Machine-learning estimates, not calculations

{"compound": "P-31c Ti6O(0001) on Fm-3m Pt(111)", "method": "ML-estimated r2SCAN+rVV10", "interfacial work of separation [J/m2]": 6.44}
{"compound": "R-3m Bi4Se3(0001) on P42/mnm V8N(100)", "method": "ML-estimated r2SCAN+rVV10", "interfacial work of separation [J/m2]": 2.94}
{"compound": "Li(110) bonded to MoSi₂(110)", "method": "ML-estimated r2SCAN+rVV10", "remark": "this method has passed no lab check, and failed one on pairs that react", "interfacial work of separation [J/m2]": 1.85}
{"compound": "ZrC(100) on Ba₂PbO₄(001)", "method": "ML-estimated r2SCAN+rVV10", "remark": "this method failed a lab check: work of separation", "interfacial work of separation [J/m2]": 1.36}
{"compound": "CuAl₂(211) on TiW(110) [bcc (110)]", "method": "ML-estimated r2SCAN+rVV10", "interfacial work of separation [J/m2]": 3.71}
{"compound": "MgCu₂(100) on Ni₂Si(001)", "method": "ML-estimated r2SCAN+rVV10", "interfacial work of separation [J/m2]": 3.32}
{"compound": "Ca(100) on SrHg(111)", "method": "ML-estimated r2SCAN+rVV10", "interfacial work of separation [J/m2]": 1.24}
{"compound": "LiGa(110) on SiC(110) [F4̄3m]", "method": "ML-estimated r2SCAN+rVV10", "remark": "this method failed a lab check: work of separation", "interfacial work of separation [J/m2]": 1.92}
{"compound": "Fe₃Al₂Si₄(010) on NiAl(110)", "method": "ML-estimated r2SCAN+rVV10", "interfacial work of separation [J/m2]": 2.71}
{"compound": "Pmmn RuB2(001) on C2/m BiSe2(10-1)", "method": "ML-estimated r2SCAN+rVV10", "remark": "this method failed a lab check: work of separation", "interfacial work of separation [J/m2]": 2.29}
{"compound": "δ-NbN(100) on Bi₂Te₂S(0001)", "method": "ML-estimated r2SCAN+rVV10", "remark": "this method failed a lab check: work of separation", "interfacial work of separation [J/m2]": 0.76}
{"compound": "SrF₂(110) on Bi₂MgO₆(110)", "method": "ML-estimated r2SCAN+rVV10", "interfacial work of separation [J/m2]": 0.81}